Estimates from a network trained on simulations for possibly hypothetical materials

ZnF2 [P3121]
functional: ML-r2SCAN
mean electron effective mass: 0.50 m_e

BaTi8NbGa26CoO5 [I4mm], (001) surface
functional: ML-r2SCAN
adsorption energy of N by r2SCAN: 0.01 eV

HfPdO<sub>4</sub> [Cmmm], neutral vacancy on the Pd sublattice, palladium-rich environment
functional: ML-r2SCAN
formation energy: 6.69 eV

Ge<sub>2</sub>La<sub>2</sub>Te<sub>5</sub> [P-3m1], vacancy on the La sublattice, growth conditions giving the lowest defect formation energy
functional: ML-r²SCAN+rVV10 with HSE06 band edges
remark: further charges may be stable
formation energy with Fermi level in mid gap: 0.34 eV